Estimated by a model fitted to DFT

Q: What does estimated DFT-HSE06 give for the platinum-oxygen pair (Pt_Ge–Oᵢ) in diamond-cubic germanium (Fd3̄m)?
A: The pairing energy (neutral defects, energy released on pairing) is 0.54 eV.

Task: estimate the ML-DFT-r2SCAN result for interstitial boron diffusion in bulk 2H-tungsten(IV) selenide (1+ charge state).
Answer: migration barrier 1.11 eV

Q: What does ML-estimated DFT-HSE06 give for the niobium-chlorine pair (Nb_Al–Clᵢ) in α-aluminum(III) oxide?
A: The pairing energy ((Nb_Al-Clᵢ)⁻³ from Nb_Al⁻² + Clᵢ⁻¹, energy released on pairing) is 0.54 eV.

Task: estimate the ML-estimated DFT-HSE06 result for the tantalum-vacancy pair (Ta_Ga–V_Ga) in CuAu-type In₀.₅Ga₀.₅As (ordered mixed crystal).
Answer: pairing energy (E_F = E_v + E_g/2, energy released on pairing) 1.31 eV

Task: estimate the ML-estimated DFT-HSE06 result for the fluorine-phosphorus pair (F_O–P_O) in magnesium monoxide (Fm3̄m).
Answer: pairing energy (neutral defects, energy released on pairing) 4.34 eV

Q: What does ML-DFT-HSE06 give for the cadmium-selenium pair (Cd_Sn–Se_O) in rutile tin(IV) oxide (P4₂/mnm)?
A: The pairing energy ((Cd_Sn-Se_O)⁻¹ from Cd_Sn⁻¹ + Se_O⁰, energy released on pairing) is 1.39 eV.

Task: estimate the ML-predicted DFT-HSE06 result for the arsenic-vacancy pair (As_O–V_O) in hafnium(IV) oxide (Pca2₁).
Answer: pairing energy ((As_O-V_O)⁺³ from As_O⁺¹ + V_O⁺², energy released on pairing) 1.04 eV

Q: What does ML-DFT-HSE06 give for the rhenium-zinc pair (Re_Sc–Zn_Sc) in cubic scandium sesquioxide (Ia3̄)?
A: The pairing energy ((Re_Sc-Zn_Sc)⁺² from Re_Sc⁺³ + Zn_Sc⁻¹, energy released on pairing) is 1.15 eV.

Q: What does estimated DFT-HSE06 give for the indium-potassium pair (In_Ga–Kᵢ) in β-gallium sesquioxide (C2/m)?
A: The pairing energy ((In_Ga-Kᵢ)⁺¹ from In_Ga⁰ + Kᵢ⁺¹, energy released on pairing) is 0.06 eV.

Task: estimate the ML-predicted DFT-HSE06 result for the chlorine-vacancy pair (Cl_O–V_Ge) in quartz-type germanium(IV) oxide (remark: shallow levels aren't counted).
Answer: (0/−1) charge transition level below the CBM 1.96 eV

Q: What does ML-estimated DFT-HSE06 give for the tin-carbon pair (Sn_Si–Cᵢ) in beta-trisilicon tetranitride?
A: The pairing energy ((Sn_Si-Cᵢ)⁻² from Sn_Si⁰ + Cᵢ⁻², energy released on pairing) is 0.82 eV.

Task: estimate the estimated DFT-HSE06 result for the barium-tungsten pair (Ba_Zn–W_Zn) in cubic zinc monosulfide (remark: shallow levels aren't counted).
Answer: (−1/−2) charge transition level above the VBM 3.29 eV

Q: What does ML-estimated DFT-r2SCAN give for interstitial iodine diffusion in garnet Y₃Al₅O₁₂ (1- charge state)?
A: The migration barrier is 1.14 eV.

Task: estimate the ML-DFT-HSE06 result for the carbon-hafnium pair (C_N–Hf_Ga) in wurtzite gallium mononitride.
Answer: pairing energy ((C_N-Hf_Ga)⁰ from C_N⁻¹ + Hf_Ga⁺¹, energy released on pairing) 0.5 eV

Q: What does surrogate DFT-HSE06 give for the phosphorus-vacancy pair (P_O–V_O) in cubic yttrium sesquioxide (Ia3̄)?
A: The pairing energy (neutral defects, energy released on pairing) is 2.22 eV.

Q: What does ML-estimated DFT-r2SCAN give for interstitial hydrogen diffusion in zinc blende boron monoarsenide (1- charge state)?
A: The migration barrier is 1.11 eV.